ML-r²SCAN+rVV10 with HSE06 band edges predicts that Al(Ge) in Ag2CdGeTeSe3 [Cm, no. 8] (remark: further charges may be stable) has a transition level above valence band (0/-1) of 0.0 eV.
ML-r²SCAN+rVV10 with HSE06 band edges gives N(Se) in Y2Se3 [Fddd, no. 70] (remark: further charges may be stable) a transition level above valence band (0/-1) of 0.2 eV.
ML-DD-RSH-CAM gives Co(Ba) in BaSr3O4 [Cmmm, no. 65] (remark: further charges may be stable) a transition level above valence band (0/-1) of 4.4 eV.
ML-r²SCAN with HSE06 band edges gives P(i) in InAl7P8 [Cm, no. 8] (remark: further charges may be stable) a transition level above valence band (0/-1) of 1.4 eV.
ML-DFT-HSE06 predicts that O(F) in BaIn2Si2O7F2 [P-1, no. 2] (remark: further charges may be stable) has a transition level above valence band (0/-1) of 1.8 eV.
ML-DFT-HSE06 gives Sb(Te) in Te2SO7 [Pmn21, no. 31] (remark: further charges may be stable) a transition level above valence band (0/-1) of 1.3 eV.
ML-DFT-HSE06 predicts that N(O) in Sr3Sb2O [Pbam, no. 55] (remark: further charges may be stable) has a transition level above valence band (0/-1) of 0.2 eV.
ML-r²SCAN with HSE06 band edges predicts that Li(Ca) in Ca4Si3CN8 [C2, no. 5] (remark: further charges may be stable) has a transition level above valence band (0/-1) of 0.7 eV.